README: all listed values are machine-learned estimates of what the stated method would give and should not be cited as calculations or measurements. Some random noise has been added.

The short answer is that the ML-estimated HSE06 neutral complex binding energy for the first-neighbour pair formed by C occupying one Mo site and the Se_Mo substitutional defect in monolayer MoTe2 is 0.58 eV.
At the ML-estimated HSE06 level, the pair binding strength (energy by which the neutral pair lies below its separate neutral constituents) for Mo substituting for In next to Si occupying one O site in In2O3 is -0.3 eV.
ML-estimated HSE06 binding energy (drop in energy from two distant neutral defects to one neutral pair) for one Au atom in place of a host Zn atom paired with F occupying one Se site at nearest-neighbour distance in ZnSe (F-43m): 2.2 eV.
This section concerns a pair of adjacent defects in fluorite CaF2 comprising an interstitial Pt atom and one W atom in an interstitial position (remark: all defects neutral), whose binding energy in ML-estimated HSE06 is 2.48 eV.
Next is a complex of the Co-on-Ge substitution and the Be_Ge substitutional defect at nearest-neighbour separation in quartz-type GeO2 (remark: all defects neutral), where ML-estimated HSE06 puts the binding energy at 2.4 eV.
In ML-estimated HSE06, the defect-pair binding energy (all species neutral, positive for attraction) associated with the 1NN complex of the As_S substitutional defect with an extra Pd atom between lattice sites in bulk 2H-WS2 is 1.3 eV.
Density functional theory with ML-estimated HSE06 puts the binding energy (neutral pair relative to its separate neutral parts, positive if bound) for the nearest-neighbour pair of one Mg atom in place of a host Mo atom and a single Bi atom replacing Se in monolayer MoSe2 at 1.1 eV.
ML-estimated HSE06 | Pt on the Y sublattice with one Nb atom in an interstitial position as its nearest neighbour in Y2O3 | defect-pair binding energy (all species neutral, positive for attraction) | 5.5 eV
With exchange and correlation described by ML-estimated HSE06, the neutral complex binding energy for a pair of adjacent defects in bulk hexagonal BN comprising a vacant N site and a single Ca atom replacing B is 5.7 eV.
The ML-estimated HSE06 value of the neutral binding energy (referenced to the two isolated neutral defects, positive if pairing is favoured) for a defect pair in CdTe with N substituting for Te next to the Bi_Te substitutional defect is 0.12 eV.
The ML-estimated HSE06 number for the pair dissociation energy (energy needed to split the neutral pair into isolated neutral defects) of rock-salt MgO containing Te on the O sublattice and substitutional Hf on the Mg site as nearest neighbours is about -0.91 eV.
If you need the pair binding energy (neutral charge states, negative if unbound) for a single Mn atom replacing Cd in the first coordination shell of C at a site normally held by Cd in CdTe (F-43m), ML-estimated HSE06 gives about 0.49 eV.
The table lists the ML-estimated HSE06 defect-defect binding energy for the Co_Hf substitutional defect as a nearest neighbour of a vacancy left by a missing O atom in HfO2 (Pca21) (remark: all defects neutral) as 4.1 eV.
The complex binding energy (sum of the two neutral formation energies minus that of the neutral pair) obtained with ML-estimated HSE06 for a complex of Pt at a site normally held by Hf and a single Br atom replacing O at nearest-neighbour separation in Hf0.5Zr0.5O2 in hafnia's polar orthorhombic form, with Hf and Zr in alternate (001) planes is 5.5 eV.
